These calculated values have been blurred a little, so none is exact

alpha-Al2O3, Ca-on-Al substitution immediately neighbouring the Ca-on-Al substitution by approximate HSE06 => complex binding energy with E_F at the conduction band's bottom -0.44 eV
monoclinic HfO2, single Sr atom replacing Hf paired with Ca on the Hf sublattice at nearest-neighbour distance by approximate HSE06 (remark: the host may rearrange around Ca_Hf–Sr_Hf(-2)) => energy of the -2/-4 transition above the valence band top 2.25 eV
Hf0.5Zr0.5O2 in hafnia's polar orthorhombic form, with Hf and Zr in alternate (001) planes, Al on Zr's site next to Y on Hf's site by approximate HSE06 (remark: the host may rearrange around Al_Zr–Y_Hf(+1); the host may rearrange around Al_Zr(+1)) => pair binding energy (Al_Zr(+1) + Y_Hf(0) → Al_Zr–Y_Hf(+1)) 1.41 eV
zinc-blende GaAs in F-43m, O on the As sublattice adjacent to the Be_Ga substitutional defect by approximate HSE06 (remark: the host may rearrange around Be_Ga–O_As(-2); the host may rearrange around O_As(-1)) => pair binding energy at total charge -2 0.46 eV